Surrogate-model predictions

## monoclinic HfO2, Fe_i defect and Sn on the Hf sublattice side by side
ML-predicted HSE06 results
remark: shallow levels aren't counted
+2/+1 ionization level above the VBM: 2.38 eV

## ZnO in P63mc, mobile interstitial Ru, q = 0, wurtzite
ML-r2SCAN results
rate-limiting migration barrier: 1.12 eV

## 2H-MoS2 in P63/mmc, nearest-neighbor pair of a S atom at an interstitial site and Ta in place of one Mo atom
surrogate HSE06 results
binding energy of the complex formed via Ta_Mo(-1) + S_i(+2) → Ta_Mo–S_i(+1): 1.32 eV

## Cu2O in Pn-3m, interstitially diffusing La in the +3 charge state, cuprite
ML-predicted r2SCAN results
kinetic barrier to long-range diffusion: 1.1 eV

## HfZrO4 in Pc, cadmium in place of one zirconium atom next to substitutional strontium on the hafnium sublattice, an ordered alloy
estimated HSE06 results
binding energy (positive if they attract) (Cd_Zr(0) + Sr_Hf(0) → Cd_Zr–Sr_Hf(0)): 0.93 eV

## 4H-SiC, Cl on C's site next to Sc on Si's site
surrogate HSE06 results
binding energy (positive if they attract) (Cl_C(+2) + Sc_Si(-1) → Cl_C–Sc_Si(+1)): 1.81 eV

## silicon, Co interstitial directly beside Te occupying one Si site
estimated HSE06 results
remark: shallow levels aren't counted
CBM-referenced depth of ε(+2/+1): 0.81 eV

## β-Ga2O3, nearest-neighbour pair of a single O interstitial and substitutional N on the O site
ML-estimated HSE06 results
binding energy (positive if they attract) (N_O(+1) + O_i(0) → N_O–O_i(+1)): 1.26 eV

## alpha-quartz SiO2, Ag at a Si site next to a Mg atom occupying a Si site
ML-HSE06 results
stabilization energy of the pair in Ag_Si(0) + Mg_Si(+1) → Ag_Si–Mg_Si(+1): 2.7 eV

## wurtzite AlN in P63mc, As occupying one N site next to a single Mn interstitial
estimated HSE06 results
remark: shallow levels aren't counted
position of the +4/+3 level above the VBM: 0.1 eV

## wurtzite GaN in P63mc, Y in place of one Ga atom beside Ge on the Ga site
estimated HSE06 results
binding energy with the Fermi level at the conduction band's bottom: 0.06 eV

## MgO in Fm-3m, I on O's site next to Na on Mg's site
ML-HSE06 results
binding energy (positive if they attract) (I_O(+2) + Na_Mg(-1) → I_O–Na_Mg(+1)): 1.35 eV

## zinc-blende GaAs, complex of a Cl atom occupying an As site and Y in place of one Ga atom
ML-estimated HSE06 results
binding energy (positive if they attract) (between neutral defects): 0.62 eV

## bixbyite In2O3 in Ia-3, V_In-Mn_i pair
surrogate HSE06 results
binding energy (positive if they attract) (v_In(0) + Mn_i(+2) → v_In–Mn_i(+2)): 3.64 eV

## A-La2O3, first-neighbour pair formed by interstitial K and an interstitial Mn atom
ML-predicted HSE06 results
energy released by the reaction K_i(-1) + Mn_i(-1) → K_i–Mn_i(-2): 0.27 eV

## bixbyite Y2O3, nearest-neighbour configuration of one C atom in an interstitial position and Ge at a site normally held by Y
ML-estimated HSE06 results
binding energy (positive if they attract) (Ge_Y(+1) + C_i(-1) → Ge_Y–C_i(0)): 1.86 eV

## zircon, ZrSiO4, Ga_Si-V_Si complex
estimated HSE06 results
association energy for Ga_Si(+1) + v_Si(0) → Ga_Si–v_Si(+1): 1.05 eV

## c-BAs, Zr on B's site next to interstitial H
ML-estimated HSE06 results
remark: shallow levels aren't counted
+1/0 thermodynamic level (from VBM): 0.31 eV

## zinc-blende ZnSe, Ti_Zn substitutional defect in the first coordination shell of the V_Zn defect
ML-estimated HSE06 results
remark: shallow levels aren't counted
+2/+1 level relative to the VBM: 0.01 eV

## β-Si3N4, complex of the N vacancy and a Si vacancy
ML-estimated HSE06 results
remark: shallow levels aren't counted
location of ε(+2/+1) above the valence band edge: 0.53 eV

## garnet Y3Al5O12, S_O-V_O pair [+2]
ML-estimated r2SCAN results
hopping barrier for long-range diffusion: 1.78 eV

## α-SnO in P4/nmm, nearest-neighbour configuration of an extra Cu atom between lattice sites and the B_Sn substitutional defect
estimated HSE06 results
neutral-state association energy: 1.08 eV

## cubic BN, one Ta atom in place of a host B atom next to one Br atom in place of a host N atom
ML-HSE06 results
binding energy (positive if they attract) (Br_N(+1) + Ta_B(0) → Br_N–Ta_B(+1)): 2.36 eV

## rhombohedral LaAlO3, 1NN complex of Si on the La sublattice with one Y atom in place of a host La atom
surrogate HSE06 results
binding energy in the neutral charge state: 0.06 eV